Within ML-PBEsol, the ZrMoN2(01-12) surface in R-3m, rhombohedral is found to have a surface formation energy of 1.41 J/m^2.
Within ML-r²SCAN, PdRh2S4 in Fd-3m, cubic is found to have an intraband plasma frequency of 2.47 eV.